In contrast, As₅La₃Ti has an ML-estimated volume per atom V₀ of 23.3 Å³. In contrast, La2AgI7 has an ML-estimated band gap of 2.84 eV.